Formula & Symmetry & Functional & Electronic contribution to the dielectric constant \\
\hline
Gd7LuNb8O32 & C2, no. 5 & ML-hybrid DFT (HSE06) & 4.3 \\